Estimated by a model fitted to DFT

According to estimated r²SCAN+rVV10, CoSi2(110) (Fm-3m)/LuNbO4(010) (C2/c) (remark: this method failed a lab check: work of separation) has a work of separation of 0.67 J/m². At the estimated r²SCAN+rVV10 level, Al(100) (Fm-3m)/La2O2Se(01-11) (P-3m1) (remark: this method failed a lab check: work of separation) shows a work of separation of 0.83 J/m². At the estimated r²SCAN+rVV10 level, Ir(111) on MoB(110) (α-MoB structure) (remark: this method has passed no lab check, and failed one on pairs that react) shows a work of separation of 4.57 J/m². At the estimated r²SCAN+rVV10 level, V2GaC(10-10) (P63/mmc)/AgInS2(101) (I-42d) (remark: this method failed a lab check: work of separation) shows a work of separation of 1.16 J/m².